According to ML-DFT (r2SCAN), the ZnPd6Y (112) surface in P4/mmm has an adsorption energy of H by r2SCAN of -0.7 eV. According to ML-DFT (r2SCAN), Sc2InAl in P4/mmm has an estimated band gap of 0.0 eV. At the ML-hybrid DFT (HSE06) level, Mg_Al in 3C-AlN (remark: further charges may be stable) shows a transition level above valence band (0/-1) of 0.8 eV. According to ML-r2SCAN+rVV10, Ba2TiSiP4 in Cmc21 has a shear modulus of 27 GPa. At the ML-r2SCAN+rVV10 with HSE06 band edges level, 1L-MoSe2/Hf(10-10) (remark: this method failed a lab check) shows an electron barrier of 0.9 eV. According to ML-DFT (r2SCAN), Mg2Lu in P63/mmc has a phonon-limited resistivity at 300 K of 27 μΩ cm. According to ML-r2SCAN+rVV10, hexagonal C(0001) on chalcopyrite AgAlTe2(110) (remark: this method failed a lab check) has a work of separation of 0.2 J/m². At the ML-r2SCAN+rVV10 level, two-layer La2GeBr2 (bulk space group 166) (remark: this method failed a lab check) shows a work of separation of 0.20 J/m². At the ML-r2SCAN+rVV10 level, C12H8OsN10 in C2/m (remark: without LO-TO splitting) shows a highest zone-center phonon frequency of 3246 cm-1. At the ML-r2SCAN+rVV10 level, Li2Mg2Zr3Sc4Te15 in R3 shows a formation energy of -1.2 eV/atom. At the ML-r2SCAN+rVV10 level, cubic KBr(100) on chalcopyrite AgGaTe2(103) (remark: this method failed a lab check) shows a work of separation of 0.2 J/m². According to ML-DFT (r2SCAN), Tc2MoSi in Fm-3m has an estimated band gap of 0.0 eV. At the ML-r2SCAN+rVV10 with HSE06 band edges level, the cubic LuPd(100)/orthorhombic SrBi2Ta2O9(110) contact (remark: this method failed a lab check) shows an electron barrier of 0.1 eV. At the ML-r2SCAN with HSE06 band edges level, AlN(10-10) with a ScB2 overlayer (remark: this method failed a lab check) shows an electron barrier of 2.6 eV. According to ML-hybrid DFT (HSE06), the (100) surface of Ga3CrTe6 in Cm (from the bulk band edges) has an ionization energy of 5.1 eV. According to ML-DFT (PBEsol), the B2Ge2O7 (001) surface in P1 has a surface energy of 0.5 J/m2. At the ML-hybrid DFT (HSE06) level, GaCsS2 in C2/c shows an estimated band gap of 4.2 eV. According to ML-r2SCAN+rVV10 with HSE06 band edges, monoclinic La2SiO5(10-1) covered by hexagonal K3P(0001), fit 2 has a valence offset (film less substrate) of 3.7 eV. According to ML-hybrid DFT (HSE06), the TiGaInO5 (11-2) surface in C2/c (from the bulk band edges) has an ionization energy of 8.3 eV. According to ML-r2SCAN+rVV10, the AlScN2 (11-20) surface in P3m1 has a surface energy of 2.2 J/m2. According to ML-DFT (r2SCAN), BaBeC2N4 in Pbca has an electronic permittivity by r2SCAN of 3.4. At the ML-hybrid DFT (HSE06) level, HfBaTe2 in P63/mmc shows an estimated band gap of 0.0 eV. At the ML-hybrid DFT (HSE06) level, BaTcH9 in P63/mmc shows an estimated band gap of 4.6 eV. According to an ML model of the study of a defect (r2SCAN, against HSE06's band edges), F_i in Ta3Bi7O18 in P1 (remark: further charges may be stable) has a defect's formation energy in mid-gap, under the growth that favours it of 0.2 eV.